## Na6Cr2NiP6 (Cmcm)
ML-r²SCAN+rVV10 results
estimated band gap: 0.00 eV